Approximate values: calculated results with some random noise added.

[approximate HSE06 (VASP, unrelaxed)] The segregation energy E_seg from the bulk for the Se-for-Si substitution in layer 1 of a-Ti0.50Si0.50/Si interface sample 13 (site 2, NN: 2 Ti + 3 Si) is -1.86 eV.
According to approximate HSE06 hybrid DFT, the metastable (0/-) CTL below the CBM for an As atom occupying a Si lattice site paired with a Sn atom occupying a Si lattice site in α-quartz silica (remark: the host may rearrange around As_Si–Sn_Si(-1)) equals 4.15 eV.
Turning to C on O's site next to Sc on Hf's site in HfZrO4 (Pc, an ordered alloy) (remark: the host may rearrange around C_O–Sc_Hf(+5); C_O–Sc_Hf(+5) may not be converged), the approximate HSE06 hybrid DFT metastable (5+/4+) CTL above the VBM amounts to 3.06 eV.
This section concerns GaP0.0625As0.9375/Al0.8125In0.1875As, pseudomorphic on GaAs(001), whose valence-band edge of GaAs0.9375P0.0625 above that of In0.1875Al0.8125As in approximate HSE06 + SOC is about 0.4 eV.
With exchange and correlation described by approximate HSE06 hybrid DFT, the ΔE_seg (In0.25Ga0.75N bulk → interface) for Sn substituting for Ga or In at the In0.25Ga0.75N/GaN(0001) interface (2.85×10¹⁴ per cm²) is about 0.0 eV.
At the approximate r2SCAN+rVV10 with HSE06 band edges level, the conduction-band edge of GaS above that of MgF2 for P6_3/mmc GaS(0001)/P4_2/mnm MgF2(100) is about -1.87 eV.
Here the valence-band edge of PdSe2 above that of ZrSe3 for ZrSe3 on PdSe2 (remark: this method failed a lab check: barrier for holes) is given by approximate r2SCAN+rVV10 with HSE06 band edges as -0.5 eV.
Note that the approximate HSE06 hybrid DFT metastable (+/0) CTL below the CBM for a Cl atom occupying an O lattice site paired with a Si atom occupying a Zr lattice site in m-zirconia is about -0.09 eV.
Using approximate HSE06 hybrid DFT, we find that the (0/-) CTL above the VBM for an O atom occupying a N lattice site paired with a Si-on-N antisite defect in beta-silicon nitride is about 4.6 eV.
According to approximate r2SCAN+rVV10 with HSE06 band edges, the valence-band edge of NbRuSb above that of KSmS2 for F-43m NbRuSb(110)/R-3m KSmS2(10-14) (remark: 4f levels left out) equals 1.6 eV.
As for a F atom occupying an O lattice site paired with a N atom occupying an O lattice site in periclase (magnesium oxide), the (2+/+) CTL above the VBM with approximate HSE06 hybrid DFT comes out at 0.59 eV.
Result for Ru_i diffusion in hexagonal boron nitride (singly positive, unpaired electrons: 1) (remark: If the spin changes on the way, to 3 unpaired electrons, the barrier in r2SCAN could be as low as 1.15 eV; If the spin changes on the way, to 3 unpaired electrons, the barrier in HSE06 could be as low as 1.23 eV), approximate HSE06 hybrid DFT level, migration barrier in the (0 0 1) plane: about 1.75 eV.
What does approximate HSE06 + SOC give for the valence-band edge of GaAs0.75P0.1875Sb0.0625 above that of Ge of GaAs0.75P0.1875Sb0.0625/Ge, pseudomorphic on Ge(110)? -0.6 eV.
The short answer is that the approximate r2SCAN+rVV10 with HSE06 band edges valence-band edge of phosphorene above that of WSeTe for WSeTe on phosphorene (remark: this method failed a lab check: barrier for holes) is about -0.9 eV.
The migration energy along [0 1 0] for Ag_i diffusion in β-gallium oxide (singly positive), according to approximate r2SCAN meta-GGA, is about 0.1 eV.
The E_m (3D) for vacancy-assisted diffusion of substitutional Nb on Au sites in fcc gold, according to approximate r2SCAN meta-GGA, is 1.1 eV.
The approximate r2SCAN meta-GGA prediction for the E_seg (from bulk Si) of S replacing Ge or Si at the interface between Si0.75Ge0.25 and the Si(110) substrate (1.19×10¹⁴ per cm²) (remark: the alloy is an ordered stand-in) is about 0.00 eV.
The approximate r2SCAN (Ansatz, relaxing) functional places the mean segregation energy ΔE_seg per point defect for a Σ17(223) copper grain boundary with silicon atoms occupying interstices 1 and 2 at about -0.6 eV.
